| Compound | Symmetry | Case | Theory | Remark | Result |
|---|---|---|---|---|---|
| alpha-Bi2Mo3O12 | - | N dopant on an O site (N_O) | an ML model of the study of a defect (r2SCAN, against HSE06's band edges) | further charges may be stable | defect formation enthalpy at mid-gap E_F under the growth conditions most favourable to the defect 3.3 eV |
| amorphous Ge88N12 at 2.442 g/cm³ | - | - | ML-r2SCAN meta-GGA | a learned potential made the glass | total dielectric constant (electronic + ionic) 23 |
| LiInAl4S8 | F-43m | - | ML-r2SCAN, without spin-orbit coupling, over all directions | - | electron band mass 0.4 m₀ |
| orthorhombic Ba2SrZrS5 | No. 36 | - | ML-r2SCAN+rVV10 | - | bulk modulus B_0 45 GPa |
| ZnSe/AlAs0.875Sb0.125 interface on In0.1875Al0.8125Sb(001) | - | - | ML-HSE06 + SOC | this method failed a lab check | valence-band edge of ZnSe above that of AlAs0.875Sb0.125 -0.5 eV |
| cubic Ta | No. 229 | dilute solid solution of hafnium | ML-r2SCAN meta-GGA | - | ΔH_sol (elemental solute reference) 0.5 eV |
| trigonal MgTiWO6 | No. 163 | (10-12) surface plane, from the bulk band edges | ML-HSE06 hybrid DFT | - | ionization potential (IP) 8.7 eV |
| orthorhombic Ba2YScSe5 | No. 36 | - | ML-HSE06 hybrid DFT | - | predicted energy band gap 2.1 eV |